{"compound": "Zr2TaRu3", "space_group": "Cmmm", "method": "ML-r²SCAN", "absorption of a small sphere in water (700 to 1350 nm) [μm²/μm³]": 5.6}
{"compound": "orthorhombic MgYNiGa", "space_group": "Amm2, orthorhombic", "method": "ML-r²SCAN", "absorption of a small sphere in water (700 to 1350 nm) [μm²/μm³]": 5.5}
{"compound": "tetragonal La5Hg3", "space_group": "I4/mcm, tetragonal", "method": "ML-r²SCAN", "absorption of a small sphere in water (700 to 1350 nm) [μm²/μm³]": 4.5}
{"compound": "Pd3In", "space_group": "Pmmn", "method": "ML-r²SCAN", "absorption of a small sphere in water (700 to 1350 nm) [μm²/μm³]": 4.9}
{"compound": "tetragonal Sc7Ge3Sb2", "space_group": "I4/mmm, tetragonal", "method": "ML-r²SCAN", "absorption of a small sphere in water (700 to 1350 nm) [μm²/μm³]": 5.4}
{"compound": "orthorhombic MnPtRh", "space_group": "Imm2, orthorhombic", "method": "ML-r²SCAN", "absorption of a small sphere in water (700 to 1350 nm) [μm²/μm³]": 3.0}
{"compound": "YbZn11", "space_group": "I41/amd", "method": "ML-r²SCAN", "absorption of a small sphere in water (700 to 1350 nm) [μm²/μm³]": 2.7}
{"compound": "orthorhombic InTa2S4", "space_group": "Imm2, orthorhombic", "method": "ML-r²SCAN", "absorption of a small sphere in water (700 to 1350 nm) [μm²/μm³]": 3.9}